Predictions of a model fitted to DFT for materials that may not exist

Co2Y6AsTe3 (space group C2/m, No. 12) was studied in ML-r2SCAN+rVV10, where its formation enthalpy equals -1.11 eV per atom.

Pd4Al3Mg2Ca (space group C2/m, No. 12) was studied in ML-DFT-r2SCAN, where its formation enthalpy equals -0.70 eV per atom.

Nb4GdTe8 (space group P63/mmc, No. 194) was studied in ML-DFT-r2SCAN, where its formation enthalpy equals -0.76 eV per atom.

Within ML-DFT-r2SCAN, Sc2YK3S6 (space group Immm, No. 71) is found to have a formation enthalpy of -2.06 eV per atom.

InLa3Ag4 (space group P4/mmm) was studied in ML-DFT-r2SCAN, where its formation enthalpy equals -0.33 eV per atom.

Within ML-r2SCAN+rVV10, CuInSn2BBi4 (space group P1, No. 1) is found to have a formation enthalpy of 0.12 eV per atom.

Zn3Ag9Ca2 (space group C222, No. 21) was studied in ML-DFT-r2SCAN, where its formation enthalpy equals -0.16 eV per atom.

Ti9Re2Si2Ni2Mo (space group I-42m, No. 121) was studied in ML-DFT-r2SCAN, where its formation enthalpy equals -0.48 eV per atom.

AgMnLa12C4Se6 (space group P-3m1, No. 164) was studied in ML-DFT-r2SCAN, where its formation enthalpy equals -1.20 eV per atom.

SnSc32Te31 (space group Cm, No. 8) was studied in ML-DFT-r2SCAN, where its formation enthalpy equals -1.29 eV per atom.

Within ML-DFT-r2SCAN, SnGa2CaO6 (space group R-3, No. 148) is found to have a formation enthalpy of -2.26 eV per atom.

Ga2LiNaTe4 (space group I-4, No. 82) was studied in ML-HSE06+D3, where its formation enthalpy equals -0.66 eV per atom.

Ti6YSbO16 (space group P-1, No. 2) was studied in ML-DFT-r2SCAN, where its formation enthalpy equals -3.14 eV per atom.

ZnGa2S4 (space group I-4) was studied in ML-DFT-r2SCAN, where its formation enthalpy equals -0.89 eV per atom.

Within ML-DFT-r2SCAN, Nb5Ge4 (space group P1) is found to have a formation enthalpy of -0.42 eV per atom.

BiTcO4Cl2 (space group P63/mmc) was studied in ML-DFT-r2SCAN, where its formation enthalpy equals -1.35 eV per atom.